| Compound | Symmetry | Functional | Result |
|---|---|---|---|
| calcium copper molybdenum oxide Ca2CuMoO6 | Fmm2 | ML-r2SCAN+U | lowest energy among non-FM spin configurations, referenced to FM -7 meV per magnetic atom |
| CuH5Ru2C10N3Cl4 | P-1 | ML-r2SCAN+rVV10 | phonon contribution to the Helmholtz free energy (T = 100 K) 154 meV/atom |